| Crystal | Symmetry | Theory | Result |
|---|---|---|---|
| KNi2Se2 | I4/mmm | ML-r2SCAN+rVV10 | αV/3 at 300 K 20.4 10⁻⁶/K |
| Mg4B6O13 | I-43m | ML-r2SCAN, quasi-harmonic to first order | αV/3 at 300 K (r2SCAN) 2.9 10⁻⁶/K |
| Rb2S4Te | No. 14 | ML-r2SCAN+rVV10, quasi-harmonic to first order | αV/3 at 300 K (r2SCAN) 31.8 10⁻⁶/K |
| Bi2O11W2Zn2 | No. 9 | ML-r²SCAN | αV/3 at 300 K 9.0 10⁻⁶/K |